Machine-learning estimates for possibly hypothetical materials (not simulated directly):

Within ML-r²SCAN with spin–orbit coupling, BrCr<sub>3</sub>F<sub>2</sub>Nd<sub>3</sub>O<sub>12</sub> (P-4) is found to have a valence spin splitting coefficient α of 0.0536 eV Å.
ZrTi4Sb2 (Cmmm) was studied in ML-r²SCAN, where its rms Fermi velocity equals 2.60 ×10⁵ m/s.
NiO<sub>3</sub>Sn (R-3) (temperature: 300 K) was studied in ML-r²SCAN+U, where its tunnelling percent of conductivity equals 1.7.
Within ML-r²SCAN, Ag<sub>4</sub>Cr<sub>7</sub>Mn<sub>4</sub>NbPt<sub>4</sub> (C2/m) is found to have a transverse sound speed of 2.37 km/s.
Within ML-r²SCAN+rVV10, Br<sub>2</sub>Cl<sub>4</sub>HfTl<sub>2</sub> (C2/m) is found to have a distance to the next conduction band of 0.10 eV.
Within ML-r²SCAN with spin–orbit coupling, As<sub>5</sub>CsO<sub>18</sub>Ta<sub>2</sub> (C2/c) is found to have a valence spin splitting of 0.00 meV.
Within ML-r²SCAN, N<sub>3</sub>NbNiTi (P2<sub>1</sub>/m) is found to have a unscreened plasma energy of free electrons of 1.80 eV.
Within ML-r²SCAN+rVV10, the (010) surface of Al<sub>4</sub>AsLiRaSb<sub>4</sub> (Cc) is found to have a tensile surface stress averaged over directions of 0.41 N/m.
Within ML-r²SCAN, Zr2Pd9Sb (P4/mmm) is found to have a transverse sound speed of 2.55 km/s.
Within ML-r²SCAN+rVV10, GaPSeS3 (P1) (at 300 K) is found to have a lattice thermal diffusivity of 3.80 mm²/s.
Within ML-r²SCAN, O<sub>8</sub>PbTi<sub>3</sub> (P-1) is found to have a vibrational free energy (1000 K) of -203 meV/atom.
AsKS<sub>4</sub>Zr (P4<sub>2</sub>/mnm) was studied in ML-r²SCAN+rVV10, where its distance to the next valence band equals 0.002 eV.
the chalcopyrite MgGeP<sub>2</sub>(001)/P-AuBr(001) interface was studied in ML-r²SCAN+rVV10 with HSE06 band edges, where its conduction offset (film less substrate) equals -0.16 eV.
Within ML-r²SCAN+rVV10, a neutral missing selenium atom (VSe) in Al<sub>3</sub>GaGd<sub>3</sub>Se<sub>12</sub>Y (Cmc2<sub>1</sub>) is found to have a change of the net moment by a vacancy of -0.001 μB.
Within ML-r²SCAN, CoCu<sub>3</sub>Zr<sub>8</sub> (P4/mmm) is found to have a resistivity times mean free path along best axis of 15.0 ×10⁻¹⁶ Ω m².
Within ML-r²SCAN, Fe<sub>3</sub>Yb (Pm-3m) is found to have an absorption of a small sphere in water (400 to 700 nm) of 16.0 μm²/μm³.
B<sub>2</sub>Br<sub>9</sub>Y<sub>5</sub> (P-1) was studied in ML-r²SCAN, where its hole density of states mass equals 4.4 m_e.
Within ML-r²SCAN, SrRhHfPt2 (I-4m2) is found to have a hydrostatic bulk modulus of 125 GPa.
cubic AuZn(110)/cubic ScPd<sub>3</sub>(111) was studied in ML-r²SCAN+rVV10, where its shortest distance across equals 2.62 Å.
Within ML-r²SCAN+U shifted to the HSE06 gap, AlHfO<sub>6</sub>Ta (P4<sub>2</sub>nm) is found to have an onset of direct absorption at 10 per μm of 5.73 eV.
Within ML-r²SCAN+U, NbO<sub>4</sub>V<sub>2</sub> (Fd-3m) is found to have an elastic constant (C44) of 66.8 GPa.
Ag<sub>2</sub>CdGa<sub>2</sub>Nb<sub>2</sub>O<sub>14</sub>Se<sub>2</sub> (P-31c) was studied in ML-r²SCAN, where its cohesive energy with spin-orbit coupling equals 4.63 eV/atom.
Within ML-r²SCAN, Al<sub>3</sub>CrSi<sub>2</sub>Y<sub>3</sub> (P6<sub>3</sub>/mmc) is found to have a density of 4.23 g/cm³.
AsBe<sub>3</sub>H<sub>8</sub>Li<sub>5</sub> (R-3) was studied in ML-r²SCAN, where its zero point energy equals 133 meV/atom.
Within ML-r²SCAN, In7Fe4Pd5Rh3 (P3m1) is found to have a highest plasma frequency of 4.39 eV.
fcc Al(111)/cubic CdTe(110) was studied in ML-r²SCAN+rVV10, where its shortest distance across equals 2.72 Å.
Al4V2O11 (Cm) was studied in ML-r²SCAN, where its cohesive energy with spin-orbit coupling equals 6.18 eV/atom.
Within ML-r²SCAN, C<sub>3</sub>Fe<sub>2</sub>La<sub>2</sub> (C2/m) is found to have a largest spin moment within a sphere of 1.58 μB.
Pnma Pd3B(001) on P4/nmm PbClF(001), fit 2 was studied in ML-r²SCAN+rVV10, where its shortest distance across equals 2.35 Å.
Within ML-r²SCAN, a neutral missing gallium atom (VGa) in Ag<sub>2</sub>GaInSe<sub>4</sub> (I-4) (Ga-rich limit) is found to have a unrelaxed formation energy of 4.32 eV.
Within ML-HSE06 with spin–orbit coupling, Cd<sub>0.25</sub>Zn<sub>0.75</sub>O/Al<sub>0.5</sub>Ga<sub>0.5</sub>N on a (0001) Cd<sub>0.0625</sub>Zn<sub>0.9375</sub>O substrate is found to have an estimated first layer's gap of 1.85 eV.
SrBeHClF4 (Pmmm) was studied in ML-r²SCAN shifted to the HSE06 gap, where its birefringence at long wavelengths equals 0.075.